Estimated by a model fitted to DFT

| Formula | Space group | Case | Theory | Result |
|---|---|---|---|---|
| monoclinic HfO2 | P21/c | As on Hf's site next to Y on Hf's site | estimated HSE06 | pair binding energy ((As_Hf–Y_Hf)^{×} from As_Hf^{•} + Y_Hf′, positive if bound) 0.5 eV |
| wurtzite GaN | - | Sr-Cl pair (Sr_Ga–Cl_i) | surrogate HSE06 | pair binding energy ((Sr_Ga–Cl_i)′′ from Sr_Ga′ + Cl_i′, positive if bound) 0.23 eV |